Machine-learning estimates, not calculations

formula, functional, remark, result
Pnma CaZrO3(100) on R-3m Ba3V2O8(01-12), estimated r2SCAN+rVV10, -, interface separation energy 1.16 J/m2
P213 RhSi(110) on Fm-3m Co2FeSi(110), estimated r2SCAN+rVV10, -, interface separation energy 3.69 J/m2
Zn(0001)/polar orthorhombic hafnia-structured HfO₂(110) interface, estimated r2SCAN+rVV10, this method failed a lab check: a work of adhesion's change between two substrates, work of interfacial separation per unit area 1.04 J/m2
TaRu(110)/YPtSb(100), estimated r2SCAN+rVV10, this method failed a lab check: work of separation, interface separation energy 2.58 J/m2
Ta₂N(10-10)/ScGe₂(010), estimated r2SCAN+rVV10, -, interface separation energy 3.23 J/m2
V₂AlC(0001)/AgInSe₂(101), estimated r2SCAN+rVV10, this method failed a lab check: work of separation, interface separation energy 2.96 J/m2
Im-3m Na(110) on Pnma BaI2(100), estimated r2SCAN+rVV10, this method failed a lab check: work of separation, interface separation energy 0.26 J/m2
Cu₆Sn₅(001)/InN(10-10), estimated r2SCAN+rVV10, this method failed a lab check: work of separation, interface separation energy 2.08 J/m2
I4/mcm Co2B(110) on I41md TaAs(103), estimated r2SCAN+rVV10, -, interface separation energy 3.25 J/m2
TaNi₂(110)/Li(110), estimated r2SCAN+rVV10, -, interface separation energy 2.14 J/m2
Fd-3m SrPd2(110) on Fm-3m Al(100), estimated r2SCAN+rVV10, -, interface separation energy 2.93 J/m2
Cs(100)/Nb₃Sn(100), estimated r2SCAN+rVV10, -, interface separation energy 0.84 J/m2